Estimates for ideal, clean interfaces

ML-r2SCAN+rVV10 predicts that an orthorhombic PtGe2(010)/cubic ScPtSb(110) stack (remark: this method failed a lab check: work of separation) has a work of separation per unit area of 1.87 J/m².